These calculated values have been blurred a little, so none is exact

monoclinic HfO2 (P2_1/c), In-on-Hf substitution adjacent to a missing O atom (In(Hf)–v(O)); approximate hybrid DFT (HSE06) (remark: the host may rearrange around In_Hf(+1)); binding energy E_b (positive = bound) for Fermi level at the host's own trapped hole's level: 0.46 eV